Rough figures, taken from calculations and perturbed at random.

This section concerns substitutional Sn on the Ge site at the GaAs/Ge(001) interface (at a coverage of 1.55 × 10¹⁴ atoms cm⁻²), whose change in the band offsets of GaAs relative to Ge in approximate HSE06 hybrid DFT is 0.0 eV.
The predicted change in the band-edge discontinuities (germanium minus Si0.25Ge0.75) for Pb substituting for Ge or Si at the interface of Ge grown on Si0.25Ge0.75(001) (at a coverage of 1.59 × 10¹⁴ atoms cm⁻²) (remark: the alloy is an ordered stand-in), using approximate r2SCAN meta-GGA, is about 0.00 eV.
For the change in the band offsets of In0.5Al0.5P relative to In0.5Ga0.5P for an interfacial B impurity occupying the Al, Ga or In site in the In0.5Al0.5P-on-In0.5Ga0.5P(001) heterostructure (at a coverage of 0.78 × 10¹⁴ atoms cm⁻²), the approximate r2SCAN meta-GGA value is about 0.00 eV.
Approximate HSE06 hybrid DFT | B in place of Al or Ga at the interface of AlAs on GaAs(001) (1.56×10¹⁴ per cm²) | change in the band offsets of AlAs relative to GaAs | 0.02 eV
Within approximate r2SCAN meta-GGA, the change in the band offsets of Si0.5Ge0.5 relative to Ge for substitutional C on Ge or Si sites at the Si0.5Ge0.5/Ge(001) interface (at a coverage of 1.55 × 10¹⁴ atoms cm⁻²) (remark: the alloy is an ordered stand-in) comes to 0.00 eV.
Method: approximate HSE06 hybrid DFT; property: change in the band offsets of GaAs relative to Ge; structure: substitutional Se on the Ge site at the GaAs/Ge(001) interface (at a coverage of 1.55 × 10¹⁴ atoms cm⁻²); value: about 0.41 eV.
